ML estimates

| crystal | method | remark | result |
|---|---|---|---|
| InP/InGaSb (In content 25%) heterojunction, (001) orientation, at the in-plane lattice constant of AlP | ML-HSE06 + SOC | this method failed a lab check | valence band discontinuity ΔE_v (positive if higher in InP) -1.5 eV |
| GaN/In0.375Ga0.625N on Al0.1875Ga0.8125N(0001) | ML-HSE06 + SOC | this method failed a lab check | valence band discontinuity ΔE_v (positive if higher in GaN) -0.4 eV |
| GaAsP (P content 31.25%)/SiGe (Ge content 93.75%) heterojunction, (001) orientation, at the in-plane lattice constant of Ge | ML-HSE06 + SOC | this method failed a lab check | valence band discontinuity ΔE_v (positive if higher in GaAs₀.₆₈₇₅P₀.₃₁₂₅) -0.6 eV |
| GaAs/InAlP (In content 31.25%) heterojunction, (001) orientation, at the in-plane lattice constant of In₀.₅Ga₀.₅P | ML-HSE06 + SOC | this method failed a lab check | valence band discontinuity ΔE_v (positive if higher in GaAs) 0.8 eV |